These calculated values have been blurred a little, so none is exact.

According to approximate HSE06, the segregation energy (from the interior of Si0.75Ge0.25) for substitutional Tl on Ge or Si sites at the Si0.75Ge0.25/Si(001) interface (areal density 1.69 × 10¹⁴ cm⁻²) (remark: the alloy is an ordered stand-in) equals about 0.06 eV.
The approximate r2SCAN+rVV10 number for the unrelaxed work of separation of single-layer GeS on a NiTe2 electrode is 0.07 J/m².
The transition level below conduction band (+1/0) that approximate HSE06 assigns to B on Si's site next to Zr on Si's site in alpha-quartz SiO2 (P3221) (remark: the host may rearrange around B_Si–Zr_Si(+1)) is 7.46 eV.
Estimated metastable transition level above valence band (-1/-2) for the P_Si-Al_Si associate in zircon-type HfSiO4 (remark: Al_Si–P_Si(-2) has rearranged away from the named sites) (approximate r²SCAN): about 4.72 eV.
In approximate r²SCAN, the energy relative to the main interface site (in place of Si, in the first atomic layer of Si) associated with B substituting for Ge or Si at the Si/Si0.75Ge0.25(001) interface (areal density 1.66 × 10¹⁴ cm⁻²) (remark: the alloy is an ordered stand-in) is about 0.0 eV.
With exchange and correlation described by approximate PBE0, the metastable transition level above valence band (-1/-2) for C_Si in beta-Si3N4 (P63/m) is 4.78 eV.
The approximate HSE06 prediction for the shift of the band offsets (Ge less Si0.25Ge0.75) of interstitial O at the Ge/Si0.25Ge0.75(001) interface (areal density 1.59 × 10¹⁴ cm⁻²) (remark: the alloy is an ordered stand-in) is about -0.06 eV.
Checked the approximate r2SCAN+rVV10 work of separation for HfO2(010) (Pbca) on YScO3(110) and got 2.93 J/m².
Result for the B_Be-B_Be associate in bromellite (BeO) (remark: the host may rearrange around B_Be–B_Be(-4); B_Be–B_Be(-4) may not be converged), approximate r²SCAN level, binding energy (positive if they attract) (B_Be(-3) + B_Be(-1) → B_Be–B_Be(-4)): 2.87 eV.
The approximate HSE06 prediction for the energy relative to the main interface site (in place of P, in the second atomic layer of In0.5Al0.5P) of O substituting for P at the In0.5Al0.5P/In0.5Ga0.5P(001) heterointerface (areal density 1.55 × 10¹⁴ cm⁻²) is 0.02 eV.
For C substituting for As at the In0.25Ga0.75As/GaAs(001) heterointerface (areal density 0.78 × 10¹⁴ cm⁻²), the segregation energy (from the interior of In0.25Ga0.75As) expected from approximate r²SCAN is 0.0 eV.
Going by approximate r²SCAN, the migration barrier (within the (0 0 1) plane) for helium interstitial migration in hexagonal BN (P63/mmc, neutral charge state) should be about 0.4 eV.
Approximate HSE06 predicts the metastable transition level below conduction band (0/-1) for the Zn_Ga-F_N associate in GaN to be about 0.21 eV.
Our approximate PBE0 estimate of the transition level above valence band (0/-1) for the Si_B-Mg_B associate in h-BN (remark: the host may rearrange around Mg_B–Si_B(-1)) is 4.5 eV.
